Y2FeHfC (P4/mmm) by ML-DFT (r2SCAN) -> Debye temperature θD 346 K
TiCoSbO6 (No. 102) by ML-r²SCAN+U -> Debye temperature θD 669 K